{"compound": "Hf3Ti3AlZn", "space_group": "F222", "method": "ML-r2SCAN", "density of states at the Fermi level with spin-orbit coupling [per eV per atom]": 0.9}
{"compound": "Sr2LaMg", "space_group": "Amm2", "method": "ML-r²SCAN+rVV10", "density of states at the Fermi level with spin-orbit coupling [per eV per atom]": 0.9}
{"compound": "Sr3Ca3Co4Sn6", "space_group": "P63/mcm", "method": "ML-r2SCAN", "density of states at the Fermi level with spin-orbit coupling [per eV per atom]": 0.49}
{"compound": "Be5In4W", "space_group": "P4/mmm", "method": "ML-r2SCAN", "density of states at the Fermi level with spin-orbit coupling [per eV per atom]": 0.31}